Predictions of a model fitted to DFT for known or invented materials:

ML-r2SCAN gives amorphous Al77Na17Fe6 oxide (remark: a learned potential made the glass) a static dielectric constant ε0 of 8.3.